# Values estimated by a neural network for real and hypothetical materials

Compound & Symmetry & System & Method & Remark & Result \\
\hline
orthorhombic AlDyO3 & - & vacancy-mediated O self-diffusion, ion charge: -2, path: the easiest & ML-HSE06 on a learned potential's paths & - & barrier height for migration 0.65 eV \\
CaNi3FeO8 & C2/m & - & ML-r2SCAN+U & - & m_h* 3.01 m0 \\
Ge5TeSe6S3 & P2/c, monoclinic & - & ML-r2SCAN+rVV10 & - & Tr(κ_L)/3 of the isotopically pure material at room temperature (BTE, r2SCAN functional) 1.30 W/(m K) \\
1L WS2 in contact with Ru(11-20) & - & - & ML-r2SCAN+rVV10 & - & work per unit area to rigidly separate the interface 1.78 J m⁻² \\
NiTi & Pm-3m, cubic & neutral V_{Ni} center, Ni-rich growth conditions & ML-r2SCAN & - & formation enthalpy 1.28 eV \\
interface of In0.0625Al0.4375Ga0.5N with Ga0.6875Al0.3125N, coherently strained to (0001)-oriented GaN & - & - & ML-HSE06+SOC & this method failed a lab check & valence band step from Al0.3125Ga0.6875N to In0.0625Al0.4375Ga0.5N -0.01 eV \\
a-HfO2 covered by crystalline Pt3Tc, interfacial oxygen 4.5 nm⁻² & - & - & ML-r2SCAN & a learned potential made the glass & unrelaxed W_ad 2.32 J m⁻² \\
F7LaTa6V2O24 & R3, rhombohedral & (02-21)-oriented surface & ML-r2SCAN & - & surface energy 0.72 J m⁻² \\
a-N0.9Si0.1O2.45 on top of Si & - & - & ML-r2SCAN with hybrid band edges & a learned potential made the glass; this method failed a lab check & conduction band step from Si to N0.9Si0.1O2.45 2.06 eV \\
Pu3MgTl4O12 & Im-3m, cubic & - & ML-r2SCAN & - & effective mass of electrons 4.3 m0 \\
Fm-3m SrF2(110) on R-3m B(11-20) & - & - & ML-r2SCAN+rVV10 with HSE06 band edges & - & valence band step from B to SrF2 -6.46 eV \\
interface of Ca0.5Sr0.5ZrO3 with LaScO3, coherently strained to (001)-oriented SrZrO3 & - & - & an ML model of a dielectric-dependent hybrid+SOC & this method failed a lab check & valence band step from LaScO3 to Sr0.5Ca0.5ZrO3 -0.54 eV \\